Estimates, from a fitted model

For each compound: ML-estimated dielectric constant; ML-estimated enthalpy of formation from the elements [eV/atom]; ML-estimated linear thermal expansion coefficient [10⁻⁶/K]
BeFeHO$_{5}$Ti = 17.1, -2.37, 8.8
GdO$_{6}$RbZr$_{2}$ = 33.7, -3.54, 7.5
Cd$_{2}$H$_{4}$O$_{9}$P$_{2}$ = 7.6, -1.80, 12.8
DyNbSe$_{4}$ = 19.4, -1.34, 11.3
O$_{3}$SmY (#62) = 22.3, -3.87, 9.1
AgTa$_{0.7}$Nb$_{0.3}$O$_{3}$ = 360, -2.19, 8.1
K3N2O6F = 5.2, -1.26, 40.1
B$_{3}$Bi$_{6}$GdO$_{15}$ = 36.2, -2.00, 10.8